orthorhombic BaSrTa₄P₄O₂₂ (P2₁2₁2₁, #19) was studied in ML-r2SCAN meta-GGA, where its 13 component of the elastic stiffness tensor in Voigt notation equals 43 GPa.
Within ML-r²SCAN, of the electrons alone, at long wavelengths, orthorhombic Mg₂CdSe₃ (Fdd2, #43) is found to have a real part of the refractive index of 2.20.
tetragonal TiZrSi₂Sb₂ (P4mm, #99) was studied in ML-r2SCAN meta-GGA, where its E_coh (SOC) equals 4.64 eV/atom.
orthorhombic AgMnCrS₄ (Imma, #74) was studied in ML-r2SCAN meta-GGA, where its universal elastic anisotropy index equals 0.61.
hexagonal K₂UTl₂S₂O₂ (P6₃, #173) was studied in ML-r2SCAN meta-GGA, where its cohesion energy equals 4.27 eV/atom.
Within ML-r2SCAN meta-GGA, rhombohedral TiVS₃ (R-3, #148) is found to have an electron mass parallel to the c-axis of 2.10 m_0.
Within ML-r2SCAN meta-GGA, monoclinic MgCo₇Sn₇Os₃ (P2/m, #10) is found to have a min(E_non-FM) − E_FM of -11 meV per magnetic atom.
Within ML-r²SCAN+U, orthorhombic MgMn₂CdCo₂O₈ (Imma, #74) (temperature: 300 K) is found to have a heat-capacity-weighted anharmonic phonon linewidth as a percentage of frequency of 1.35.
tetragonal Ta₄GaSi (P4/mcc, #124) was studied in ML-r2SCAN meta-GGA, where its ε″(633 nm) equals 23.6.
Within ML-r2SCAN meta-GGA, orthorhombic Y₂IrSi₃ (Fmmm, #69) is found to have an imaginary dielectric function ε_2 (interband only) at 5 eV of 9.4.
tetragonal YCo₈Bi₇F₄₈ (P-4, #81) was studied in ML-r2SCAN meta-GGA, where its energy separation between the two highest valence bands equals 0.049 eV.
Within ML-r²SCAN+U, monoclinic CuFeScO₄ (P2/m, #10) is found to have a 11 component of the elastic stiffness tensor in Voigt notation of 264 GPa.